Surrogate-model predictions for known or invented materials (not calculations):

At the ML-r²SCAN+U shifted to the HSE06 gap level, BiCo(BO3)2 (space group R-3) shows a nc(589 nm) of 2.21.
At the ML-r²SCAN level, MgCoSn (space group Cmmm, orthorhombic) shows an ε″ (interband, 0.5 eV) of 27.9.
According to ML-r²SCAN, Sr₃Sc₄O₉(0001) surface (space group R-3m, rhombohedral) has an estimated surface gap of 1.65 eV.
At the ML-r²SCAN shifted to the HSE06 gap level, Cs3NaAl3BiO8 (space group Cmc21) shows a long-wavelength index of refraction of 1.75.